Output of a DFT surrogate for possibly hypothetical materials

When an Er contact to α-Ga2O3(11-20) is calculated with ML-r2SCAN, the specific interfacial energy is -7.10 J m-2.
When a Ni2Ge contact to SiGe(001) is calculated with ML-r2SCAN, the specific interfacial energy is 0.74 J m-2.
When Pd3B on c-BN(001) is calculated with ML-r2SCAN, the specific interfacial energy is 4.29 J m-2.
We ran ML-r2SCAN on a GdSi2 contact to O-terminated diamond(001) and found that its specific interfacial energy is -3.86 J m-2.